Estimates, from a fitted model

Each compound, then its ML-estimated high-frequency dielectric constant
Br₂.₉₄Cl₀.₀₆Tb: 3.7
TiZn₃P₄O₁₅: 3.0
KNiH₃: 5.6
SrAg4B3Sb5: 14
Sb₀.₇₅As₀.₂₅F₅: 2.0
MnBi₀.₁As₁.₉Se₄: 12
Lu₂S₂.₂Se₀.₈: 5.9
CaAgRhF₆: 2.5
NaCrP2O7 (space group P21/c): 2.8
Co₂ZnF₆: 2.2
Li₆Eu₄Si₄O₁₅: 3.1
CaFe7O12: 6.2
K2YbF5: 1.9
NaYb₃I₉Cl: 3.9
ScTeS₃: 7.7
Lu₃TaO₇: 4.2
Cd₀.₉Zn₀.₁As₂: 11
S₆SnTe₂: 9
Pb₀.₃₂Sn₀.₆₈Te: 43
Al₂B₂CaO₇: 2.3
Ba2Mg4Sn3P8: 9
Pd0.6Pt0.4Se2: 18
CsEu₃I₇: 3.5
Sr₂ZrO₄: 3.9
Ba₂SeO: 4.4
K₄SiSb₂: 6.3
Cd0.85Co0.15O: 5.1
TlIn0.01Ga0.99Se2: 8
Sr₄Zr₃O₁₀: 4.0
Tb2Se3 (space group Pnma): 9
Fe₀.₂₈₅Bi₀.₆₆₅O: 7.0
Pb₀.₈₂Ge₀.₁₈Se: 20